These calculated values have been blurred a little, so none is exact.

The approximate DFT-r2SCAN number for the energy relative to the main interface site (in place of Si, in the interior of Si0.5Ge0.5) of an interfacial Bi_Ge or Bi_Si defect in the Si0.5Ge0.5/Si(110) heterostructure (impurity sheet density 1.19×10¹⁴ cm⁻²) (remark: the alloy is an ordered stand-in) is 0.05 eV.
The approximate r2SCAN+rVV10 with HSE06 band edges data give the electron barrier from the lower sheet into the upper for GaS on SnSe2 as about 1.37 eV.
We consider vacancy-assisted diffusion of substitutional carbon on oxygen sites in bixbyite Sc2O3 (charge state 0), for which the approximate DFT-r2SCAN migration barrier (in all three dimensions) is 2.55 eV.
Entry for Ca on Ga's site next to Sn on Ga's site in wurtzite GaN (P63mc): approximate DFT-HSE06 transition level below conduction band (+1/0) = about 2.46 eV.
We report the approximate r2SCAN+rVV10 with HSE06 band edges electron barrier from the lower sheet into the upper for a MgPSe3/WSi2N4 van der Waals heterostructure as -0.54 eV.
The approximate r2SCAN with HSE06 band edges electron barrier for a chromium monoboride contact on germanium(100) (remark: this method failed its lab check) is 0.89 eV.
The approximate DFT-HSE06 value of the metastable transition level below conduction band (+3/+2) for B on Be's site next to a vacancy of O in wurtzite BeO (P63mc) (remark: B_Be–v_O can rearrange into a lower defect) is 6.44 eV.
[approximate DFT-r2SCAN] The shift of the band offsets (In0.5Ga0.5As less InP) for Bi incorporated on As or P sites at the In0.5Ga0.5As/InP(001) heterojunction interface (impurity sheet density 0.72×10¹⁴ cm⁻²) is about 0.0 eV.
